Estimates for ideal, clean interfaces

- lithium (111)/LiPb (112̄0) interface: ML-estimated r²SCAN+rVV10 work of separation 1.12 J/m²
- PtSn (101̄1)/praseodymium oxytelluride (101) interface: ML-estimated r²SCAN+rVV10 (remark: this method failed a lab check: work of separation) work of separation 1.57 J/m²
- palladium (100)/TmMg (110) interface: ML-estimated r²SCAN+rVV10 work of separation 4.61 J/m²
- chromium aluminum carbide (0001)/lutetium phosphate (110) interface: ML-estimated r²SCAN+rVV10 (remark: this method failed a lab check: work of separation) work of separation 1.37 J/m²